These calculated values have been blurred a little, so none is exact

crystal	space group	system	theory	result
TiN	Fm-3m	S on the N site paired with a N vacancy, rock-salt	approximate r2SCAN	diffusion barrier (in all three dimensions) 3.86 eV
cubic Sc2O3	Ia-3	1NN complex of a single Mg atom replacing Sc with Mg occupying one Sc site	approximate HSE06	neutral binding energy 1.5 eV